Machine-learning estimates, not calculations

A-La2O3, 1NN complex of Be on the La sublattice with Te occupying one O site by ML-predicted HSE06 (remark: shallow levels aren't counted) -> +5/+3 ionization level above the VBM 1.31 eV